ML-r2SCAN+rVV10 gives a two-layer TiTeS slab (remark: this method failed a lab check) a work of separation of 0.319 J/m². ML-HSE06 + SOC gives the Al0.875Ga0.125As0.9375P0.0625–In0.3125Al0.5625Ga0.125As heterointerface on a (001) GaAs substrate (remark: this method failed a lab check) an electron barrier from the first layer into the second of 0.08 eV. ML-r2SCAN+rVV10 gives amorphous Si68Bi20B12 oxide (remark: a learned potential made the glass) a formation energy of -2.63 eV/atom. ML-r2SCAN+U+rVV10 predicts that a FrBiMnCl6(10-11) slab in P312 has an ionization energy of 6.44 eV. ML-r2SCAN+rVV10 predicts that C22H12Cl2 in P21/c has a predicted band gap of 1.41 eV. ML-r2SCAN+rVV10 gives C5H4CaN2O5 in I4/mmm a shear modulus of 16.5 GPa. ML-r2SCAN+rVV10 with HSE06 band edges gives Rh(111) in contact with KCl(001) (rock salt structure) an electron barrier of 2.91 eV. ML-HSEsol gives Au24IrN15 in R-3 a predicted band gap of 0.23 eV. ML-r2SCAN meta-GGA predicts that paired H-on-C and C-on-H antisites in C19H18ClNO in P-1 (charge: 0) has an energy to exchange two nearby atoms of 0.69 eV. ML-r2SCAN+rVV10 gives glassy TaSiSe (atomic ratio Ta:Si:Se = 20:11:69) (remark: a learned potential made the glass) a formation energy of -0.63 eV/atom. ML-r2SCAN meta-GGA predicts that an amorphous SiO2/HfO2 stack with an oxide layer whose cations are 75% carbon and 25% yttrium (remark: a learned potential made the glass; this method failed a lab check; the HfO2 is largely crystalline) has a threshold shift of -0.505 V. ML-r2SCAN+U gives Ti3NiSe5O14 in P21/m a shear modulus of 34.7 GPa. ML-r2SCAN meta-GGA gives the (120) surface of Zr3B2N2 in Pnnm a work function of 3.11 eV. ML-HSE06 hybrid DFT gives N incorporated on the O sublattice in BaZn2(AsO4)2 in P21/c (remark: further charges may be stable) a transition level above valence band (0/-1) of 2.88 eV. ML-r2SCAN meta-GGA gives glassy Ba–Sn–In–O (17.1 at.% Ba, 13.1 at.% Sn, 10.6 at.% In and 59.2 at.% O) (remark: a learned potential made the glass) a static dielectric constant of 14.2. ML-HSE06 + SOC predicts that In0.8125Ga0.1875As/Si0.90625Ge0.09375 on GaAs(001) (remark: this method failed a lab check) has a hole barrier from the first layer into the second of 0.33 eV.